According to ML-r²SCAN, orthorhombic AlCa8Y (Cmcm) has a B_0 of 20.8 GPa.

According to ML-r²SCAN, orthorhombic Ga2Pd2S7 (Cmc21) has a B_0 of 29.0 GPa.

According to ML-r2SCAN+U, CeMgB5O10 (P21/c) has a B_0 of 149 GPa.

According to ML-r²SCAN, hexagonal Mg2Ni3S (P63/m) has a B_0 of 111 GPa.